ML estimates (not first-principles results):

Calculations on C4H8Cl3NO (Cc) (at 300 K) with ML-r2SCAN+U yield a κ$_{lat}$ without phonon-isotope scattering of 0.95 W m-1 K-1.

With ML-r2SCAN+rVV10, we obtain for CsSiTe$_{3}$ (#9) (at 300 kelvin) a κ$_{lat}$ without phonon-isotope scattering of 0.299 W m-1 K-1.

With ML-DFT (r2SCAN), we obtain for Ag$_{2}$CdSiTe$_{4}$ (#121) (temperature: 300) a lattice contribution to the thermal conductivity at 300 K (directional average, single isotope per element, r2SCAN + BTE) of 0.91 W m-1 K-1.

Calculations on KErP2S7 (P21/c) with ML-DFT (r2SCAN) yield a lattice contribution to the thermal conductivity at 300 K (directional average, single isotope per element, r2SCAN + BTE) of 0.53 W m-1 K-1.

Calculations on Ge$_{2}$Se$_{5}$ (#15) with ML-r2SCAN+rVV10 yield a lattice contribution to the thermal conductivity at 300 K (directional average, single isotope per element, r2SCAN + BTE) of 1.09 W m-1 K-1.

Calculations on BaOP (#9) (at 300 kelvin) with ML-r2SCAN+rVV10 yield a κ$_{lat}$ without phonon-isotope scattering of 1.96 W m-1 K-1.

Calculations on K2GeAs2S6 (P-3) (at 300 K) with ML-r2SCAN+rVV10 yield a κ$_{lat}$ without phonon-isotope scattering of 1.17 W m-1 K-1.

With ML-DFT (r2SCAN), we obtain for Hf2TiO6 (P42/mnm) (at 300 K) a κ$_{lat}$ without phonon-isotope scattering of 7.1 W m-1 K-1.

With ML-r2SCAN+rVV10, we obtain for InSbSiSe$_{5}$ (#7) a lattice contribution to the thermal conductivity at 300 K (directional average, single isotope per element, r2SCAN + BTE) of 0.75 W m-1 K-1.

With ML-DFT (r2SCAN), we obtain for MnCr$_{2}$O$_{2}$S$_{2}$ (#15) (at 300 kelvin) a κ$_{lat}$ without phonon-isotope scattering of 8.2 W m-1 K-1.

Calculations on LiAgGeO2 (I-4) (at 300 K) with ML-DFT (r2SCAN) yield a κ$_{lat}$ without phonon-isotope scattering of 2.20 W m-1 K-1.

Calculations on RbNa2In3P6O21 (P21) (at 300 K) with ML-DFT (r2SCAN) yield a κ$_{lat}$ without phonon-isotope scattering of 1.00 W m-1 K-1.

With ML-r2SCAN+rVV10, we obtain for PbIn$_{2}$S$_{4}$ (#63) (temperature: 300) a lattice contribution to the thermal conductivity at 300 K (directional average, single isotope per element, r2SCAN + BTE) of 1.03 W m-1 K-1.

With ML-r2SCAN+rVV10, we obtain for CdBe$_{4}$Se$_{5}$ (#156) a lattice contribution to the thermal conductivity at 300 K (directional average, single isotope per element, r2SCAN + BTE) of 13.2 W m-1 K-1.

Calculations on RaSc$_{2}$ZnTe$_{5}$ (#140) (temperature: 300) with ML-DFT (r2SCAN) yield a lattice contribution to the thermal conductivity at 300 K (directional average, single isotope per element, r2SCAN + BTE) of 0.75 W m-1 K-1.

Calculations on Ca$_{2}$Mg$_{2}$TaGaO$_{8}$ (#2) (at 300 kelvin) with ML-DFT (r2SCAN) yield a κ$_{lat}$ without phonon-isotope scattering of 4.2 W m-1 K-1.

With ML-DFT (r2SCAN), we obtain for Mg$_{30}$CdZnSe$_{32}$ (#123) a lattice contribution to the thermal conductivity at 300 K (directional average, single isotope per element, r2SCAN + BTE) of 5.8 W m-1 K-1.

With ML-DFT (r2SCAN), we obtain for KAgGeO3 (Pna21) a lattice contribution to the thermal conductivity at 300 K (directional average, single isotope per element, r2SCAN + BTE) of 0.96 W m-1 K-1.

Calculations on Ba$_{2}$FeP$_{4}$HO$_{14}$ (#1) (at 300 kelvin) with ML-r2SCAN+U yield a κ$_{lat}$ without phonon-isotope scattering of 1.48 W m-1 K-1.

With ML-r2SCAN+rVV10, we obtain for Bi$_{3}$SbSe$_{3}$ (#11) a lattice contribution to the thermal conductivity at 300 K (directional average, single isotope per element, r2SCAN + BTE) of 1.16 W m-1 K-1.

Calculations on Be$_{3}$NF$_{9}$ (#136) (temperature: 300) with ML-DFT (r2SCAN) yield a lattice contribution to the thermal conductivity at 300 K (directional average, single isotope per element, r2SCAN + BTE) of 1.84 W m-1 K-1.

Calculations on MnB$_{2}$F$_{9}$ (#150) (at 300 kelvin) with ML-DFT (r2SCAN) yield a κ$_{lat}$ without phonon-isotope scattering of 1.12 W m-1 K-1.

Calculations on LiVAl$_{2}$O$_{4}$ (#187) (at 300 kelvin) with ML-DFT (r2SCAN) yield a κ$_{lat}$ without phonon-isotope scattering of 24.1 W m-1 K-1.

With ML-r2SCAN+rVV10, we obtain for ordered KBiTe$_{0.6}$Se$_{0.4}$ (#8) a lattice contribution to the thermal conductivity at 300 K (directional average, single isotope per element, r2SCAN + BTE) of 0.61 W m-1 K-1.

Calculations on Li$_{2}$TaO$_{2}$(PO$_{4}$) (#33) (at 300 kelvin) with ML-DFT (r2SCAN) yield a κ$_{lat}$ without phonon-isotope scattering of 2.44 W m-1 K-1.

Calculations on LaZn6CoNiTe6Ru2 (P-1) (temperature: 300) with ML-DFT (r2SCAN) yield a lattice contribution to the thermal conductivity at 300 K (directional average, single isotope per element, r2SCAN + BTE) of 1.18 W m-1 K-1.

With ML-r2SCAN+U, we obtain for TiCoRuO6 (P312) (at 300 K) a κ$_{lat}$ without phonon-isotope scattering of 10.7 W m-1 K-1.

Calculations on ordered In$_{2}$Mo$_{0.5}$W$_{0.5}$O$_{6}$ (#113) with ML-DFT (r2SCAN) yield a lattice contribution to the thermal conductivity at 300 K (directional average, single isotope per element, r2SCAN + BTE) of 3.00 W m-1 K-1.

Calculations on C4H9ClN2 (C2/c) (at 300 K) with ML-r2SCAN+rVV10 yield a κ$_{lat}$ without phonon-isotope scattering of 1.65 W m-1 K-1.

Calculations on Sb6WO12 (R-3) (at 300 K) with ML-r2SCAN+rVV10 yield a κ$_{lat}$ without phonon-isotope scattering of 1.98 W m-1 K-1.

Calculations on SrAl$_{2}$S$_{4}$ (#82) with ML-r2SCAN+rVV10 yield a lattice contribution to the thermal conductivity at 300 K (directional average, single isotope per element, r2SCAN + BTE) of 1.88 W m-1 K-1.

With ML-r2SCAN+rVV10, we obtain for CdGa2SnP4 (I4mm) a lattice contribution to the thermal conductivity at 300 K (directional average, single isotope per element, r2SCAN + BTE) of 24.1 W m-1 K-1.